However they are worded, all statements below give machine-learned estimates of the named method's results, not calculations or measurements. Some random noise has been added.

Note that the ML-r2SCAN segregation energy (best interface site versus semiconductor bulk, negative values favour pile-up) for substitutional P on the Si site at the Si(110) face beneath a layer of Sr5Ge3 (remark: an idealized interface) is -1.6 eV.
For substitutional Mg at the interface that Ge(110) forms with Co (remark: an idealized interface), we find the ML-r2SCAN solute segregation energy (energy with the dopant at its preferred interface site less that with it in the semiconductor) to be -2.4 eV.
The entry for P occupying one Ge site at the Ge(001) face beneath a layer of amorphous La0.6Al0.4O1.5 (remark: an idealized interface; a learned potential made the glass) records the ML-r2SCAN segregation energy (best interface site versus semiconductor bulk, negative values favour pile-up) as -1.8 eV.
As for one Nb atom in an interstitial position at the CuTe/Si(110) interface (remark: an idealized interface), the interface segregation energy (referenced to the dopant inside the semiconductor, negative if the best interface site attracts it) with ML-r2SCAN comes out at about -2.74 eV.
As for an extra Pd atom between lattice sites at an interface site in the Zn/Si(001) stack (remark: an idealized interface), the solute segregation energy (energy with the dopant at its preferred interface site less that with it in the semiconductor) with ML-r2SCAN comes out at about -2.19 eV.
We consider NbCo2Ga on Si(001) with interstitial Pd at the interface (remark: an idealized interface), for which the ML-r2SCAN interface segregation energy (lowest-energy interface site minus semiconductor bulk site) is -1.24 eV.
